non-crystalline Ti₀.₅₁Si₀.₄₉O₂ by an ML model of a learned potential -> mass density 2.97 g/cm³
monolayer ZrS3 on IrO2(110) by ML-r2SCAN+rVV10 -> unrelaxed work of adhesion 0.80 J m-2
SrAgLaS₃ [No. 11] by ML-r²SCAN -> electron band mass 0.61 m0
LSO [No. 15], Si–Lu antisite pair, charge: 0 by ML-r²SCAN -> defect formation energy E_form of a closely spaced antisite pair 4.72 eV
Mg2SeS [Pmmn], Se vacancy, in the growth that favours it most by ML-r2SCAN with HSE06 band edges (remark: further charges may be stable) -> formation energy (EF = Eg/2) 0.46 eV
Cu₂Au₂Zn₃ [No. 166], neutral zinc-site vacancy, Zn-rich regime by ML-r²SCAN -> E_form 0.59 eV
MgZr4O9 [C2/m] by ML-r²SCAN -> electronic dielectric constant 4.44
Al4SnSe7 [Pc], Al vacancy, in the growth that favours it most by ML-r2SCAN+rVV10 with HSE06 band edges (remark: further charges may be stable) -> formation energy (EF = Eg/2) 1.27 eV
AcLaAlGaF12 [R-3m] by ML-r²SCAN -> electron band mass 23.3 m0
CsRbSnBrCl₅ [No. 44] by ML-r²SCAN -> electronic contribution to the dielectric constant from r2SCAN 2.77
Pd [Fm-3m], dilute Ga solute by ML-r²SCAN -> ΔH_sol (elemental solute reference) -2.02 eV
MgHgTe₂ [No. 26], neutral magnesium-site vacancy, Mg-rich regime by ML-r2SCAN+rVV10 -> E_form 3.58 eV
MgSc₂InAu₂ [No. 12] by ML-r²SCAN -> B0 88 GPa
Mn₇NbCr₁₂N₁₆ [No. 215] by ML-r²SCAN -> estimated VBM–CBM gap 0.00 eV
sodium triniobate [No. 63], oxygen-site vacancy by ML-DD-RSH-CAM (remark: further charges may be stable) -> (+/0) defect level above the top of the valence band 4.98 eV
KNaS₄ [No. 122], (101) slab by ML-r2SCAN+rVV10 -> surface energy σ 0.30 J m-2